Values estimated by a neural network for materials that may not exist (not calculations):

crystal  functional  remark  result
monolayer SnS2 on ZrSiSe  ML-r²SCAN+rVV10  -  unrelaxed W_sep 0.23 J/m^2
amorphous S28Sb7Se65  ML-r²SCAN+D3  a learned potential made the glass  estimated E_g excluding tail states 1.60 eV